Estimated by a model fitted to DFT

| Compound | Space group | System | Method | Remark | Result |
|---|---|---|---|---|---|
| HfZrO4 | Pc | complex of B substituting for Zr and the B-on-Zr substitution at nearest-neighbour separation, an ordered alloy | ML-predicted HSE06 | shallow levels aren't counted | 0/-2 level, VBM-referenced 1.57 eV |
| alpha-quartz GeO2 | - | La on the Ge site paired with N replacing an O atom | ML-HSE06 | shallow levels aren't counted | (+2/+1) level measured from the valence band maximum 1.34 eV |
| diamond cubic Si | Fd-3m | single Cr interstitial adjacent to N substituting for Si | ML-HSE06 | shallow levels aren't counted | transition level above valence band (+1/0) 0.23 eV |
| monoclinic HfO2 | P21/c | Ca_Hf-Li_Hf pair | ML-HSE06 | shallow levels aren't counted | thermodynamic -1/-2 level above the valence band 1.58 eV |
| monoclinic ZrO2 | - | first-neighbour pair formed by one Mg atom in place of a host Zr atom and the Sn-on-Zr substitution | ML-HSE06 | shallow levels aren't counted | (-2/-4) level measured from the valence band maximum 4.45 eV |
| α-Al2O3 | - | single Ca atom replacing Al and the Mn interstitial on neighbouring sites | ML-predicted HSE06 | shallow levels aren't counted | 0/-1 level, VBM-referenced 5.82 eV |
| zinc-blende ZnS | - | extra Co atom between lattice sites paired with interstitial Ni at nearest-neighbour distance | ML-predicted HSE06 | shallow levels aren't counted | position of the 0/-1 level above the VBM 3.19 eV |
| germanium | - | B on Ge's site next to Pd on Ge's site | estimated HSE06 | shallow levels aren't counted | -1/-2 level, VBM-referenced 0.7 eV |
| wurtzite GaN | P63mc | yttrium at a gallium site next to a vacancy on the nitrogen site | ML-estimated HSE06 | shallow levels aren't counted | +1/0 level, VBM-referenced 2.7 eV |
| low quartz (SiO2) | - | single K interstitial directly beside a single H interstitial | surrogate HSE06 | shallow levels aren't counted | transition level above valence band (+2/0) 3.71 eV |
| bixbyite In2O3 | - | B on In's site next to B on In's site | estimated HSE06 | shallow levels aren't counted | +1/0 thermodynamic level (from VBM) 1.05 eV |
| monoclinic Ga2O3 | - | Cu on Ga's site next to Na on Ga's site | ML-HSE06 | shallow levels aren't counted | ε(+1/0) above the valence band maximum 0.63 eV |
| 4H-SiC | - | complex of Cl on the C site and a N interstitial | ML-estimated HSE06 | shallow levels aren't counted | transition level above valence band (-1/-2) 3.13 eV |
| wurtzite BeO | - | Hf on Be's site next to Mo on Be's site | ML-predicted HSE06 | shallow levels aren't counted | thermodynamic charge transition level (0/-1) from the valence band 7.67 eV |
| zinc-blende BN | - | Ga on the B sublattice directly beside a vacancy left by a missing N atom | ML-estimated HSE06 | shallow levels aren't counted | (-1/-2) level measured from the valence band maximum 5.39 eV |
| rutile TiO2 | P42/mnm | C substituting for O next to La on the Ti site | surrogate HSE06 | shallow levels aren't counted | energy of the +1/0 transition above the valence band top 2.69 eV |
| diamond | - | nearest-neighbor pair of tungsten substituting for carbon and bismuth substituting for carbon | ML-predicted HSE06 | shallow levels aren't counted | (0/-1) level measured from the valence band maximum 4.47 eV |
| rutile SnO2 | - | Ga on Sn's site next to Mg on Sn's site | surrogate HSE06 | shallow levels aren't counted | energy of the 0/-1 transition above the valence band top 1.02 eV |
| wurtzite AlN | - | single Ag atom replacing Al directly beside an extra N atom between lattice sites | ML-HSE06 | shallow levels aren't counted | ε(+2/+1) above the valence band maximum 0.63 eV |
| alpha-SnO | P4/nmm | W on the Sn sublattice in the first coordination shell of interstitial C | surrogate HSE06 | shallow levels aren't counted | thermodynamic charge transition level (+1/0) from the valence band 0.46 eV |
| rhombohedral LaAlO3 | - | K on La's site next to Sr on La's site | estimated HSE06 | shallow levels aren't counted | 0/-1 level relative to the VBM 0.41 eV |